Predictions of a model fitted to DFT (not simulated directly).

With ML-r²SCAN+rVV10, we obtain for monolayer GaSe on Ru(10-10) a unrelaxed work of separation of 1.25 J/m².